Estimates, from a fitted model

Columns: ML-estimated static dielectric constant ε(0); ML-estimated band gap energy [eV]; ML-estimated thermal conductivity k [W/m·K]; ML-estimated formation enthalpy [eV per atom]; ML-estimated atomic volume Ω [Å³]
Ba2NdTaO6 = 38.9, 4.36, 1.98, -3.42, 15.8
NaGeBO4 = 6.3, 5.44, 6.5, -2.32, 11.3
K7Na9Br6O5 = 8.8, 3.43, 1.49, -1.66, 23
Cr2S4O11 = 6.3, 2.84, 3.95, -1.58, 13.9
MgRh4Se7 = 17.7, 0.78, 2.75, -0.60, 18.8
Ge0.98Ga0.02 = 16.8, 0.70, 13.7, 0.00, 23